Learned estimates of DFT results

compound & symmetry & case & theory & site-exchange energy for two neighboring atoms [eV] \\
\hline
SrCaSn3 & Cmcm & Sr and Sn on each other's sites, charge: 0 & ML-r2SCAN meta-GGA & 1.79 \\
La2Ni3Si2 & P21/c & Si and Ni on each other's sites, charge: 0 & ML-r2SCAN meta-GGA & 1.32 \\
CuBe4CoO6 & #164 & Co_Be–Be_Co double antisite, charge: 0 & ML-r2SCAN meta-GGA & 0.66 \\
YVSe2S2 & #2 & paired V-on-S and S-on-V antisites, charge: 0 & ML-r2SCAN+rVV10 & 3.83 \\
Rh3Si & Pnma & Rh and Si on each other's sites, charge: 0 & ML-r2SCAN meta-GGA & 2.06 \\
Cr2SeS4 & #70 & Cr_Se–Se_Cr double antisite, charge: 0 & ML-r2SCAN+U & 2.71 \\
TlNi2Se3 & #164 & Ni_Tl–Tl_Ni double antisite, charge: 0 & ML-r2SCAN meta-GGA & 2.38 \\
LaYMg & #107 & La_Y–Y_La double antisite, charge: 0 & ML-r2SCAN meta-GGA & 0.01 \\
Ba2CoB6O12 & R-3 & Ba and Co on each other's sites, charge: 0 & ML-r2SCAN+U & 3.17 \\
Y4NiZn3 & #123 & Zn_Ni–Ni_Zn double antisite, charge: 0 & ML-r2SCAN meta-GGA & 0.08 \\
ZrZn & #63 & Zn_Zr–Zr_Zn double antisite, charge: 0 & ML-r2SCAN meta-GGA & 2.34 \\
AgAlSeS & #24 & Ag_S–S_Ag double antisite, charge: 0 & ML-r2SCAN meta-GGA & 2.81 \\
CoNi4GaTe2 & R-3m & Ni and Ga on each other's sites, charge: 0 & ML-r2SCAN meta-GGA & 1.32 \\
Mo2Se3 & #11 & Mo_Se–Se_Mo double antisite, charge: 0 & ML-r2SCAN meta-GGA & 5.60 \\
Ba2HfOS3 & #139 & Ba_Hf–Hf_Ba double antisite, charge: 0 & ML-r2SCAN meta-GGA & 5.16 \\
Pb3TiO8 & I-42m & Pb and Ti on each other's sites, charge: 0 & ML-r2SCAN meta-GGA & 0.85 \\